All results below come from a machine-learned surrogate that estimates what the named method would give; none is a calculation or measurement. Some random noise has been added.

The value we adopt for the ML-predicted hybrid DFT (HSE06) attachment energy (one extra neutral interstitial joining a neutral cluster, positive if bound) of the Hf_i defect attached to the vacancy-centred In4V cluster in diamond cubic Si (Fd-3m) is about 1.1 eV.
Entry for the complex formed when Pd at an interstitial site joins a vacancy whose nearest neighbours include one Te in diamond-cubic germanium (remark: all defects neutral): ML-predicted hybrid DFT (HSE06) binding energy of the added interstitial = 2.9 eV.
The ML-predicted hybrid DFT (HSE06) prediction for the pairing energy (neutral defects, > 0 is attractive) of silver in an interstitial position next to cobalt in an interstitial position in α-Ge is 0.5 eV.
For the interstitial binding energy (relative to the existing neutral cluster and a distant neutral interstitial, positive if bound) of a single Pt interstitial added to a vacancy whose nearest neighbours include two Zn in diamond-cubic Ge (Fd-3m), ML-predicted hybrid DFT (HSE06) yields 3.3 eV.
For the attachment energy (one extra neutral interstitial joining a neutral cluster, positive if bound) for a single Mn interstitial attached to a vacancy decorated with two As on adjacent substitutional sites in elemental silicon, the ML-predicted hybrid DFT (HSE06) value is 3.01 eV.
Checked the ML-predicted hybrid DFT (HSE06) cumulative binding energy for a vacancy with one Se and two Te on neighbouring lattice sites in diamond-cubic Ge (Fd-3m) (remark: all defects neutral) and got 6.9 eV.
Note that the ML-predicted hybrid DFT (HSE06) E_bind (neutral pair from neutral constituents, > 0 is attractive) for the Ga_Si–Ru_Si pair in zinc blende Si0.5Ge0.5 (long-range-ordered alloy) is 0.4 eV.
The ML-predicted hybrid DFT (HSE06) result for the binding energy of the complex (positive if bound) for neutral pair from neutral constituents of a Ni–C defect pair (Ni_Ge–C_i) in zinc-blende Si0.5Ge0.5 (compositionally ordered alloy) is 2.06 eV.
With the ML-predicted hybrid DFT (HSE06) functional, the binding energy of the complex (isolated defects minus complex) for neutral pair from neutral constituents for interstitial Nb next to interstitial Ru in diamond cubic Si (Fd-3m) works out to about 0.94 eV.
For one Zn atom in an interstitial position held at the Te4V complex in Si (silicon) (remark: all defects neutral), we find the ML-predicted hybrid DFT (HSE06) interstitial-to-cluster binding energy to be 0.1 eV.
System: the Al_i defect bound to a vacant site bordered by three As in substitutional positions in silicon; functional: ML-predicted hybrid DFT (HSE06); interstitial detachment energy (cost of moving the added interstitial far from the cluster, all species neutral): 4.8 eV.
ML-predicted hybrid DFT (HSE06) E_b (neutral defects, positive = bound) for the (Te_{Si} + Sc_{Si}) complex in diamond cubic Si: 2.6 eV.
Question: For Ga on Si's site next to interstitial B in diamond cubic Si (Fd-3m), what is the pair binding energy (neutral defects, energy cost of separating the pair) in ML-predicted hybrid DFT (HSE06)? Answer: 1.47 eV.
We consider a complex of one vacancy and one Al and three In on adjoining lattice sites in Si, for which the ML-predicted hybrid DFT (HSE06) total binding energy (energy released on assembling the neutral cluster from isolated neutral defects) is 6.26 eV.
As for a Zr–W defect pair (Zr_{i}–W_{i}) in zinc-blende Si0.5Ge0.5 (alloy with ordered site occupancy), the pairing energy (neutral pair from neutral constituents, > 0 is attractive) with ML-predicted hybrid DFT (HSE06) comes out at about 1.02 eV.
ML-predicted hybrid DFT (HSE06) puts the binding energy E_b (neutral pair from neutral constituents, positive means attraction) for a substitutional tungsten impurity adjacent to a substitutional calcium impurity in diamond-cubic Ge at about 1.75 eV.
The binding energy for neutral defects (energy released on pairing) obtained with ML-predicted hybrid DFT (HSE06) for Zn on Ge's site next to interstitial Cl in diamond-cubic Ge (Fd-3m) is 0.99 eV.
